Properties predicted by machine learning for materials that may not exist (not simulated directly):

Calculations on the Gd₂BiO₂(101)/cubic CdS(110) interface with ML-r²SCAN+rVV10 with HSE06 band edges (remark: this method failed a lab check; 4f levels left out) yield a Schottky barrier height for electrons of 0.12 eV. With ML-r²SCAN+rVV10, we obtain for MnSb(101̄0) on a SnSe(100) (Pnma) substrate (remark: this method failed a lab check) a separation work of 0.38 J/m2. With ML-r²SCAN+rVV10, we obtain for Sr₂ScAl₈BiO₁₈ (P3) a bulk modulus B of 131 GPa. Calculations on an ErH₂ contact on GaN(0001̄) with ML-r²SCAN with HSE06 band edges (remark: this method failed a lab check; 4f levels left out) yield a Schottky barrier height for electrons of 0.31 eV. With ML-r²SCAN, we obtain for an isolated Nb impurity in ω-hafnium metal an E_sol relative to the pure solute element of 0.62 eV. Calculations on SrPt₃In (I4mm) with ML-r²SCAN yield a plasma frequency of 3.61 eV. With ML-r²SCAN+rVV10, we obtain for amorphous Si–Zr–O–N (18.7 at.% Si, 17.9 at.% Zr, 43.7 at.% O and 19.7 at.% N) (remark: a learned potential made the glass) a formation energy per atom (E_form) of -2.63 eV/atom. Calculations on the interchange of one Ba atom and one Ti atom in barium metatitanate (P6₃/mmc) (charge: 0) with ML-r²SCAN yield a formation energy of a close antisite pair of 7.45 eV. With ML-r²SCAN+rVV10, we obtain for amorphous Si–Al–O–N (29.5 at.% Si, 11.5 at.% Al, 24.8 at.% O and 34.2 at.% N) (remark: a learned potential made the glass) a formation energy per atom (E_form) of -1.86 eV/atom. Calculations on Cr₅B₃(101) on a SrNb₂O₆(010) substrate with ML-r²SCAN+rVV10 (remark: this method failed a lab check) yield a separation work of 2.07 J/m2. With ML-r²SCAN+rVV10, we obtain for Mo₃Te₄(011̄2) on a CuBr(110) substrate (remark: this method failed a lab check) a separation work of 0.38 J/m2. Calculations on Na₂TiO₂S (C2/c) with ML-r²SCAN yield a valence-band hole effective mass of 1.72 mₑ.